Machine-learning estimates, not calculations

At the ML-r2SCAN level, interstitial Ru diffusion in orthorhombic disilicon dinitride oxide [Cmc21] (q = +2) shows a migration barrier of 0.78 eV. According to ML-estimated r2SCAN, interstitial Ge diffusion in zinc-blende gallium antimonide [F-43m] (q = -2) has a migration barrier of 0.97 eV. At the ML-predicted HSE06 level, interstitial Sb diffusion in bulk 2H-tungsten disulphide [P63/mmc] (q = +1) shows a migration barrier of 1.15 eV. According to ML-predicted r2SCAN, interstitial B diffusion in monoclinic zirconium dioxide [P21/c] (q = +1) has a migration barrier of 1.33 eV.